Estimates, from a fitted model

compound | ML-estimated heat of formation [eV/atom]
Cs2NbF7 = -3.28
ZrSn2O6 = -2.57
tetragonal TlBCl4 (space group I41/a, #88) = -1.15
CoAsO4 = -1.34
Cu3S2 = -0.27
Tl2Se3 = -0.23
LuBr3 (space group Cmcm) = -2.12
SrAlSiO4F = -3.55